Predictions of a model fitted to DFT for materials that may not exist (not calculations)

ML-r²SCAN run on WSi₂/AlGaAs₂(110) contact finished: interface energy = 2.0 J/m²